Estimates, from a fitted model

Columns: ML-estimated elastic stiffness constant C12 [GPa]; ML-estimated highest Γ-point phonon frequency [cm⁻¹]; ML-estimated indentation hardness [GPa]
KCsCl2 is 7.9, 144, 0.148
Nb0.54Mo0.46 is 144, 261, 3.80
Mo3Sb4.77Te2.23 is 70, 260, 4.38
TiGe is 92, 335, 8.4
Ta3Al2FeC is 125, 697, 14.7
Sr(BrO3)2 (strontium bromate) is 22.7, 827, 1.94
V0.825Pt0.175 is 140, 309, 6.7
Pt0.8Al0.2B1.97 is 170, 977, 17.2
MgAlCu2 is 76, 319, 3.64
Fe0.48Mn0.52 is 92, 268, 4.52
ordered Rb0.5K0.5Br is 6.0, 116, 0.083
LiGaS2O6 is 32.8, 1088, 4.31
NbSe1.1S0.9 is 51, 382, 3.35
LiBr0.84I0.16 is 17.8, 197, 0.294
Li16Y3Zr2As3O24 is 56, 794, 5.1
In0.8W0.2 (Im-3m) is 49.4, 218, 2.95